At the ML-r²SCAN+U level, orthorhombic B2Cr3O12 in Pbcn shows an electron effective mass m* of 7 m0.

According to ML-r²SCAN+rVV10, triclinic C21H15ClO2Zr in P-1 has an electron effective mass m* of 8 m0.

At the ML-r2SCAN level, rhombohedral Sc7CoCl12 in R3 shows an electron effective mass m* of 12 m0.

At the ML-r2SCAN level, tetragonal ErBi2O4Br in P4/mmm shows an electron effective mass m* of 0.27 m0.

At the ML-r²SCAN+rVV10 level, tetragonal Ba2TeSe in P4/mmm shows an electron effective mass m* of 0.4 m0.

At the ML-r²SCAN+rVV10 level, monoclinic C6H16I6O6 in P21/c shows an electron effective mass m* of 2.2 m0.

According to ML-r²SCAN+rVV10, La3InGa2N6 in Cc has an electron effective mass m* of 0.6 m0.

At the ML-r2SCAN level, La2CaNpO6 in P21/c shows an electron effective mass m* of 15 m0.

At the ML-r2SCAN level, rhombohedral Rb5InPb8 in R-3m shows an electron effective mass m* of 0.4 m0.

According to ML-r2SCAN, trigonal Mg2CaF6 in P-3m1 has an electron effective mass m* of 0.6 m0.

At the ML-r2SCAN level, orthorhombic Be9Si2GeP3N15 in Pna21 shows an electron effective mass m* of 0.8 m0.

According to ML-r2SCAN, cubic Ba2RuH6 in Fm-3m has an electron effective mass m* of 0.9 m0.

According to ML-r2SCAN, tetragonal CdIrSbO6 in P42nm has an electron effective mass m* of 5 m0.

According to ML-r²SCAN+rVV10, triclinic C32H36Cl2Ta4O4Os in P-1 has an electron effective mass m* of 16 m0.

According to ML-r2SCAN, SnSi31O64 in C2 has an electron effective mass m* of 0.8 m0.

At the ML-r²SCAN+rVV10 level, K2PbSnBr6 in R3 shows an electron effective mass m* of 0.8 m0.